Rough figures, taken from calculations and perturbed at random

According to approximate HSE06, P on Ge's site next to interstitial H in germanium has a binding energy (positive if they attract) (P_Ge(+1) + H_i(-1) → P_Ge–H_i(0)) of 0.36 eV.